Rough figures, taken from calculations and perturbed at random.

Our approximate r²SCAN estimate of the charge-state transition level (-/2-) referenced to the VBM for a complex of H at an interstitial site and a vacant Al site in wurtzite AlN (No. 186) is about 1.73 eV.
In this work, the association energy for neutral defects (energy cost of separating the pair) for a complex of Sn incorporated on the Ga sublattice and Ga on the Zn site in Ga1 In1 O4 Zn1 (No. 10, ordered alloy phase) at the approximate HSE level is about -0.16 eV.
[approximate HSE] The association energy for neutral defects (energy cost of separating the pair) for C on O's site next to Si on Al's site in alpha-Al2O3 (R-3c) is 5.39 eV.
For an interstitial copper atom at the interface of In₀.₅Ga₀.₅P grown on (001)-oriented GaAs (sheet concentration of 1.56×10¹⁴ atoms/cm²), approximate r²SCAN gives the ΔE (main interface site → interstitial site in bulk GaAs) as about 0.20 eV.
[approximate r²SCAN] The E_mig for 3D diffusion for diffusion of the Zn_Co-Vac_Co complex in fluorite-type CoSi₂ is about 2.9 eV.
The entry for Sc migration by the vacancy mechanism in In2O3 (Ia-3, bixbyite, on In's site, paired with a vacancy of In, charge -3) records the approximate HSE max. ETS over solute jumps as about 2.93 eV.
With exchange and correlation described by approximate r²SCAN, the max. ETS over solute jumps for Ge migration by the vacancy mechanism in Al2O3 (C2/m, θ-phase, on Al's site, paired with a vacancy of Al, charge -2) is 3.27 eV.
Our approximate r²SCAN estimate of the metastable acceptor ionization energy (0/-) for Si incorporated on the Y sublattice in cubic Y₂O₃ (No. 206) is 3.68 eV.
According to approximate HSE, the association energy for Be_Al⁻ + Be_Al⁰ → (Be_Al-Be_Al)⁻ (energy cost of separating the pair) for a complex of Be incorporated on the Al sublattice and Be incorporated on the Al sublattice in wurtzite AlN equals 0.04 eV.
Evaluating the barrier to migration along the (0 0 1) plane for Ga hopping between interstitial positions in rhombohedral YOF (q = +3) (remark: In r2SCAN a form with the displaced host atom further from the guest, or the host further rearranged, lies up to 0.4 eV below the lowest compact form; In r2SCAN the search met a form with two or more host atoms on other elements' sites, 2.1 eV under the path's top) with approximate r²SCAN gives about 1.71 eV.
